{"formula": "(101)-oriented Al12O17 surface", "sg": "Cmcm", "case": "from the bulk band edges", "xc": "ML-r2SCAN", "ionisation energy [eV]": 4.7}